{"formula": "monoclinic SrCu10O6", "sg": "P21/c, #14", "xc": "ML-r2SCAN+U", "hole density of states mass [m_e]": 5.2}
{"formula": "triclinic C4H12F6P10Si", "sg": "P-1, #2", "xc": "ML-r2SCAN+rVV10", "hole density of states mass [m_e]": 5.1}